Machine-learning estimates, not calculations

| crystal | functional | remark | work of separation [J m⁻²] |
|---|---|---|---|
| cubic LaPt₂ (111)/L12 ScRh₃ (100) stack | surrogate r2SCAN+rVV10 | - | 4.11 |
| tetragonal Cu₂WS₄ (001)/cubic AlSb (100) stack | surrogate r2SCAN+rVV10 | - | 0.35 |
| cubic ZnTe (100)/orthorhombic Na₂PtO₂ (001) stack | surrogate r2SCAN+rVV10 | - | 0.65 |
| P42/mnm NiF2(100) on Fd-3m Ge(100) | surrogate r2SCAN+rVV10 | - | 0.62 |
| trigonal PtSe₂ (0001)/cubic Ba₃SnO (111) stack | surrogate r2SCAN+rVV10 | - | 1.44 |
| cubic C (110)/cubic BaSnO₃ (100) stack | surrogate r2SCAN+rVV10 | - | 1.58 |
| rhombohedral Ni₃C (101̄4)/orthorhombic Ba₂ZnAs₂ (010) stack | surrogate r2SCAN+rVV10 | this method failed a lab check: work of separation | 1.78 |
| cubic LaPt₂ (100)/trigonal Mg₃Sb₂ (0001) stack | surrogate r2SCAN+rVV10 | this method failed a lab check: work of separation | 2.04 |
| Cmcm ZrGe2(010) on I4/mmm Gd2BiO2(101) | surrogate r2SCAN+rVV10 | - | 1.72 |
| Pm-3m TbZn(111) on Im-3m Cs(111) | surrogate r2SCAN+rVV10 | - | 0.84 |
| hexagonal Na₃P (0001)/trigonal MgI₂ (0001) stack | surrogate r2SCAN+rVV10 | - | 0.19 |
| NaCl-type InTe (100)/tetragonal Mo₂N (101) stack | surrogate r2SCAN+rVV10 | - | 2.64 |
| tetragonal TaMoN (001)/rhombohedral RbPrSe₂ (0001) stack | surrogate r2SCAN+rVV10 | this method failed a lab check: work of separation | 0.33 |
| anti-ThCr2Si2-type Gd₂BiO₂ (101)/cubic AgCl (110) stack | surrogate r2SCAN+rVV10 | this method failed a lab check: work of separation | 1.51 |
| face-centered cubic Au (110)/cubic Ge (110) stack | surrogate r2SCAN+rVV10 | this method failed a lab check: work of separation | 2.03 |
| Pm-3n Mo3Si(111) on P63/mmc YSF(0001) | surrogate r2SCAN+rVV10 | this method failed a lab check: work of separation | 1.46 |
| Ca (001) coating on Ti-ended 211 MAX-structured Ti₂AlC (0001) | surrogate r2SCAN+rVV10 | this method has passed no lab check, and failed one on pairs that react | 2.06 |
| trigonal Ti₂O (011̄1)/monoclinic MnPS₃ (001) stack | surrogate r2SCAN+rVV10 | this method failed a lab check: work of separation | 1.91 |
| cubic LaPb₃ (100)/L12 ScRh₃ (100) stack | surrogate r2SCAN+rVV10 | - | 3.19 |
| P-3m1 Sc2C(10-10) on R-3m Ba3As2O8(0001) | surrogate r2SCAN+rVV10 | this method failed a lab check: work of separation | 1.2 |
| cubic SrHg (100)/monoclinic Ba₂TiO₄ (001) stack | surrogate r2SCAN+rVV10 | this method failed a lab check: work of separation | 0.78 |
| hexagonal Ta₂AlC (0001)/CsCl-type YAg (100) stack | surrogate r2SCAN+rVV10 | - | 3.63 |
| L12 Ni₃Si (110)/half-Heusler TaRuSb (110) stack | surrogate r2SCAN+rVV10 | this method failed a lab check: work of separation | 4.19 |
| Im-3m Na(110) on I4/mcm KInTe2(110) | surrogate r2SCAN+rVV10 | this method failed a lab check: work of separation | 0.86 |
| B35 CoSn (101̄0)/body-centered cubic Nb (110) stack | surrogate r2SCAN+rVV10 | - | 3.59 |
| Ni (111) coating on FeB-structured ZrSi (210) | surrogate r2SCAN+rVV10 | this method has passed no lab check, and failed one on pairs that react | 3.85 |
| cubic Tl₂PtCl₆ (110)/rhombohedral RbHoSe₂ (101̄1) stack | surrogate r2SCAN+rVV10 | - | 0.44 |
| cubic Mo₃Si (100)/cubic BAs (100) stack | surrogate r2SCAN+rVV10 | this method failed a lab check: work of separation | 3.23 |
| MAX-phase Zr₂InN (101̄0)/orthorhombic Sr₂Ge (100) stack | surrogate r2SCAN+rVV10 | this method failed a lab check: work of separation | 0.79 |
| hexagonal HfB₂ (101̄1)/face-centered cubic Pb (111) stack | surrogate r2SCAN+rVV10 | - | 1.68 |
| hexagonal Mo₂GaC (101̄2)/monoclinic Bi₂O₃ (010) stack | surrogate r2SCAN+rVV10 | this method failed a lab check: work of separation | 1.45 |
| I41/amd YSi2(103) on Cmcm ScSi(010) | surrogate r2SCAN+rVV10 | - | 1.83 |